formula & space group & method & result \\
\hline
orthorhombic Cu$_{2}$S$_{3}$Si & #36 & ML-r2SCAN & highest figure of merit for piezoelectric energy harvesting 0.22 GPa \\
La2Au3Pt & P63mc & ML-r2SCAN & real relative permittivity (n² − k²) at 633 nm -1.2 \\
cubic Cu$_{3}$RhSe$_{4}$ & #215 & ML-r2SCAN & summed IR intensity ΣI_IR 440 km/mol \\
trigonal Ge$_{2}$SbTh$_{2}$Tl & #156 & ML-r2SCAN+rVV10 & energy width ΔE of the hyperbolic window 0.000 eV \\
monoclinic GeLa$_{3}$Na$_{2}$Se$_{12}$Tl & #4 & ML-r2SCAN+SOC & linear spin-splitting coefficient of the conduction band 0.0950 eV Å \\
monoclinic AsPtSc$_{4}$Se$_{2}$ & #10 & ML-r2SCAN & longitudinal sound velocity v$_{L}$ 4.89 km s⁻¹ \\
trigonal Ca$_{2}$Ir$_{3}$Sn & #164 & ML-r2SCAN & imaginary part of the interband dielectric function at 0.5 eV 51 \\
tetragonal Al$_{2}$MnSnY & #107 & ML-r2SCAN & elastic constant C$_{44}$ 41.4 GPa \\